Estimated by a model fitted to DFT

## rhombohedral perovskite LaAlO3, C_O-Fe_i complex
ML-predicted HSE06 results
remark: shallow levels aren't counted
position of the +4/+3 level above the VBM: 2.21 eV

## monoclinic HfO2 (space group P21/c), Cd at a site normally held by Hf in the first coordination shell of Na substituting for Hf
ML-HSE06 results
remark: shallow levels aren't counted
ε(-3/-5) above the valence band maximum: 2.42 eV

## hafnon, HfSiO4, Al in place of one Si atom paired with Be in place of one Si atom
ML-HSE06 results
remark: shallow levels aren't counted
location of ε(-1/-2) above the valence band edge: 1.92 eV

## 4H-SiC, single K interstitial adjacent to Zr on the Si sublattice
surrogate HSE06 results
remark: shallow levels aren't counted
E(+1/0) − E_VBM: 2.47 eV

## Si2N2O (space group Cmc21), C on Si's site next to Ti on Si's site
ML-estimated HSE06 results
remark: shallow levels aren't counted
thermodynamic charge transition level (-2/-3) from the valence band: 5.99 eV

## In0.5Ga0.5As, with In and Ga in alternate (001) planes (the real alloy is mostly random), complex of barium on the gallium site and substitutional sodium on the indium sublattice
estimated HSE06 results
remark: shallow levels aren't counted
+1/0 ionization level above the VBM: 0.08 eV

## β-Si3N4, interstitial H next to interstitial K
surrogate HSE06 results
remark: shallow levels aren't counted
0/-2 level, VBM-referenced: 5.49 eV

## Hf0.5Zr0.5O2 in hafnia's polar orthorhombic form, with Hf and Zr in alternate (001) planes, complex of substitutional La on the Zr sublattice and a N atom at an interstitial site
ML-estimated HSE06 results
remark: shallow levels aren't counted
0/-2 level, VBM-referenced: 2.73 eV

## zinc-blende SiGe (space group F-43m), La_Si-Na_i complex, an ordered alloy
ML-HSE06 results
remark: shallow levels aren't counted
transition level above valence band (+1/0): 0.17 eV

## α-quartz SiO2 (space group P3221), nearest-neighbour configuration of an interstitial Cu atom and an interstitial O atom
ML-estimated HSE06 results
remark: shallow levels aren't counted
-1/-3 thermodynamic level (from VBM): 7.68 eV

## bulk 2H-WSe2, O_Se-Ta_W pair
ML-estimated HSE06 results
remark: shallow levels aren't counted
0/-1 charge-state transition energy above the VBM: 0.07 eV

## rutile SnO2, Se on the O sublattice immediately neighbouring the Sn vacancy
ML-estimated HSE06 results
remark: shallow levels aren't counted
location of ε(+4/+3) above the valence band edge: 0.51 eV